## monolayer PdSe2 on Ni(100)
ML-r2SCAN+rVV10 with HSE06 band edges results
remark: this method failed a lab check
E_c − E_F at the interface: 1.03 eV

## monolayer InSe on a Rh (111) electrode
ML-r2SCAN+rVV10 with HSE06 band edges results
remark: this method failed a lab check
E_c − E_F at the interface: 0.52 eV

## monolayer WSi2N4 on VN(100)
ML-r2SCAN+rVV10 with HSE06 band edges results
remark: this method failed a lab check
E_c − E_F at the interface: 0.68 eV

## monolayer PtTe2 on an In (101) electrode
ML-r2SCAN+rVV10 with HSE06 band edges results
remark: this method failed a lab check
E_c − E_F at the interface: 0.60 eV

## monolayer WS2 on a Sc (10-10) electrode
ML-r2SCAN+rVV10 with HSE06 band edges results
remark: this method failed a lab check
E_c − E_F at the interface: 0.75 eV

## monolayer ZrS3 on an AuIn2 (111) electrode
ML-r2SCAN+rVV10 with HSE06 band edges results
remark: this method failed a lab check
E_c − E_F at the interface: 0.10 eV

## monolayer SnS2 on a ZrC (100) electrode
ML-r2SCAN+rVV10 with HSE06 band edges results
remark: this method failed a lab check
E_c − E_F at the interface: 0.14 eV

## monolayer MoSi2N4 on TaC(100)
ML-r2SCAN+rVV10 with HSE06 band edges results
remark: this method failed a lab check
E_c − E_F at the interface: 0.01 eV

## monolayer GaTe on an As (0001) electrode
ML-r2SCAN+rVV10 with HSE06 band edges results
remark: this method failed a lab check
E_c − E_F at the interface: 0.68 eV

## monolayer GaSe on Fe(100)
ML-r2SCAN+rVV10 with HSE06 band edges results
remark: this method failed a lab check
E_c − E_F at the interface: 0.99 eV

## monolayer ZrSe3 on a Mg (10-10) electrode
ML-r2SCAN+rVV10 with HSE06 band edges results
remark: this method failed a lab check
E_c − E_F at the interface: 0.17 eV

## monolayer ZrS3 on a NbS2 electrode
ML-r2SCAN+rVV10 with HSE06 band edges results
remark: this method failed a lab check
E_c − E_F at the interface: 1.46 eV